- RbSbClF3 [I-42m]: ML-r2SCAN electronic part of the relative permittivity (εel) 2.68
- Ti2MnGe3 [P-3m1, no. 164]: ML-r2SCAN predicted bandgap 0.00 eV
- Rb2Y2PaSe6 [C2/m, no. 12]: ML-r2SCAN+rVV10 predicted bandgap 0.78 eV
- (112) Mo2O5 surface [I-4, no. 82]: ML-r2SCAN surface energy per unit area 0.76 J m⁻²
- InAl4Sb5 [Imm2, no. 44], antimony-on-indium antisite defect: ML-DD-RSH-CAM (remark: further charges may be stable) (1+/0) level relative to the valence band maximum 0.85 eV
- ErZr3Ga7Fe6Ni12 [R3m, no. 160]: ML-r2SCAN plasma frequency ωp 2.47 eV
- (111) Y2MgIn2 surface [P4/mbm, no. 127]: ML-r2SCAN workfunction 3.74 eV
- Y2B2C3 [C2/m, no. 12]: ML-r2SCAN formation energy -0.52 eV/atom